Machine-learning estimates, not calculations

compound  method  remark  result
TiN (100) on a β-Co (110) substrate  surrogate r²SCAN+rVV10  -  work of separation per unit area 2.6 J m-2
AgYTe2 (101) on a Mg3Sb2 (01-11) substrate  surrogate r²SCAN+rVV10  -  work of separation per unit area 0.46 J m-2
Ni3P (110) on a Ru2B3 (10-11) substrate  surrogate r²SCAN+rVV10  -  work of separation per unit area 3.49 J m-2
Cu2GeTe3 (010) on a RbPrSe2 (0001) substrate  surrogate r²SCAN+rVV10  this method failed a lab check: work of separation  work of separation per unit area 0.36 J m-2
Hf(0001) on NiGe(011) (MnP structure)  surrogate r²SCAN+rVV10  this method has passed no lab check, and failed one on pairs that react  interface separation energy 3.85 J m-2
Cr(110) on TiO2-ended BaTiO3(001) (cubic perovskite structure)  surrogate r²SCAN+rVV10  this method failed a lab check: a work of adhesion's change between two substrates  interface separation energy 2.39 J m-2
MgV2O6 (001) on a t-ZrO2 (101) substrate  surrogate r²SCAN+rVV10  -  work of separation per unit area 1.44 J m-2
Sr (111) on a calcium hexaboride-type YB6 (111) substrate  surrogate r²SCAN+rVV10  this method has passed no lab check, and failed one on pairs that react  interface separation energy 1.32 J m-2
Sr (10-11) on a Th3N4 (0001) substrate  surrogate r²SCAN+rVV10  this method failed a lab check: work of separation  work of separation per unit area 1.02 J m-2
R-3m PtCoO2(0001) on P-6m2 NbN(10-11)  surrogate r²SCAN+rVV10  -  work of separation per unit area 5.61 J m-2
MgMoO4 (110) on a CuInSe2 (110) substrate  surrogate r²SCAN+rVV10  -  work of separation per unit area 0.36 J m-2
Al (111) on a tugarinovite-type MoO2 (100) substrate  surrogate r²SCAN+rVV10  this method has passed no lab check, and failed one on pairs that react  interface separation energy 2.01 J m-2
MoP2 (010) on a Ti6O (10-10) substrate  surrogate r²SCAN+rVV10  -  work of separation per unit area 5.01 J m-2
Ta2Se3 (10-1) on a Hf (0001) substrate  surrogate r²SCAN+rVV10  -  work of separation per unit area 2.19 J m-2
AcH2 (110) on an InGaO3 (11-20) substrate  surrogate r²SCAN+rVV10  this method failed a lab check: work of separation  work of separation per unit area 2.41 J m-2
BaNbO3 (100) on a CoGa3 (001) substrate  surrogate r²SCAN+rVV10  -  work of separation per unit area 2.17 J m-2
NiB (111) on a TiSi (001) substrate  surrogate r²SCAN+rVV10  -  work of separation per unit area 2.76 J m-2
PrMg (100) on an IrO2 (101) substrate  surrogate r²SCAN+rVV10  -  work of separation per unit area 5.11 J m-2
MoP (10-11) on a CaSO4 (100) substrate  surrogate r²SCAN+rVV10  this method failed a lab check: work of separation  work of separation per unit area 0.66 J m-2
Fm-3m TiN(100) on Fm-3m SnF3(100)  surrogate r²SCAN+rVV10  this method failed a lab check: work of separation  work of separation per unit area 0.99 J m-2
Ir (100) on a BeO (10-10) substrate  surrogate r²SCAN+rVV10  this method failed a lab check: work of separation  work of separation per unit area 1.47 J m-2
R-3m Ti5Al2C3(0001) on Fm-3m LaN(100)  surrogate r²SCAN+rVV10  this method failed a lab check: work of separation  work of separation per unit area 2.38 J m-2
Fm-3m NbN(100) on Pm-3m CsBr(110)  surrogate r²SCAN+rVV10  this method failed a lab check: work of separation  work of separation per unit area 0.46 J m-2
P213 PtAl(100) on P4/mmm TiAlN2(001) [rock salt (100)]  surrogate r²SCAN+rVV10  -  work of separation per unit area 2.16 J m-2